Estimates for ideal, clean interfaces

formula & functional & interfacial work of separation [J m-2] \\
\hline
lithium phosphide (10$\bar{1}$0) (P6$_{3}$/mmc) with a cesium dichloroiodide (11$\bar{2}$0) (R$\bar{3}$m) overlayer & ML-predicted r²SCAN+rVV10 & 0.75 \\